Machine-learning estimates, not calculations

formula & space group & case & theory & remark & result \\
\hline
zinc-blende GaAs & - & nearest-neighbor pair of substitutional In on the Ga sublattice and Be replacing a Ga atom & ML-predicted HSE06 & - & charge-conserving binding energy for Be_Ga(-1) + In_Ga(0) → Be_Ga–In_Ga(-1) 0.02 eV \\
anatase TiO2 & - & one Co atom in an interstitial position immediately neighbouring the Mn interstitial & ML-predicted HSE06 & shallow levels aren't counted & location of ε(+7/+6) above the valence band edge 1.05 eV \\
h-BN & - & complex of a Cd_B substitution and a lithium interstitial & estimated HSE06 & - & binding energy in the neutral charge state 5.43 eV \\
β-Ga2O3 & - & interstitial H next to interstitial N & surrogate HSE06 & shallow levels aren't counted & transition level above valence band (+3/+2) 0.88 eV \\
SiGe, ordered as zinc blende (the real alloy is random) & - & Sn on the Ge sublattice paired with N occupying one Si site at nearest-neighbour distance & ML-HSE06 & - & binding energy when E_F lies at the conduction band's bottom 0.47 eV \\
ZnSe & F-43m & Sn_Zn + V_Zn complex with charge 0, zinc-blende & ML-predicted r2SCAN & - & hopping barrier for long-range diffusion 1.68 eV \\
SiO2 & P3221 & vacancy-mediated selenium diffusion, α-quartz, on O's site, paired with a vacancy of O, charge 0 & ML-predicted r2SCAN & - & migration barrier 4.78 eV \\
wurtzite ZnO & - & complex of C replacing a Zn atom and an extra, interstitial H atom & estimated HSE06 & shallow levels aren't counted & E(+3/+1) − E_VBM 1.49 eV \\